6H-SiC (000-1) with a NbN overlayer
functional: ML-r2SCAN with HSE06 band edges
remark: this method failed a lab check
E<sub>c</sub> − E<sub>F</sub> at the interface: 1.09 eV

Ge (100) with a Ti<sub>2</sub>AlC overlayer
functional: ML-r2SCAN with HSE06 band edges
remark: this method failed a lab check
E<sub>c</sub> − E<sub>F</sub> at the interface: 0.43 eV

GaN (000-1) with a MoIr<sub>3</sub> overlayer
functional: ML-r2SCAN with HSE06 band edges
remark: this method failed a lab check
E<sub>c</sub> − E<sub>F</sub> at the interface: 1.34 eV

4H-SiC (0001) with a Pt<sub>2</sub>Ge overlayer
functional: ML-r2SCAN with HSE06 band edges
remark: this method failed a lab check
E<sub>c</sub> − E<sub>F</sub> at the interface: 1.76 eV

BP (110) with a ScRh<sub>3</sub> overlayer
functional: ML-r2SCAN with HSE06 band edges
remark: this method failed a lab check
E<sub>c</sub> − E<sub>F</sub> at the interface: 1.30 eV

c-BN (001) with a RhAs overlayer
functional: ML-r2SCAN with HSE06 band edges
remark: this method failed a lab check
E<sub>c</sub> − E<sub>F</sub> at the interface: 3.37 eV

Ge (100) with a Nb<sub>3</sub>Sb overlayer
functional: ML-r2SCAN with HSE06 band edges
remark: this method failed a lab check
E<sub>c</sub> − E<sub>F</sub> at the interface: 0.54 eV

F-terminated diamond (100) with a PdCu<sub>3</sub> overlayer
functional: ML-r2SCAN with HSE06 band edges
remark: this method failed a lab check
E<sub>c</sub> − E<sub>F</sub> at the interface: 1.50 eV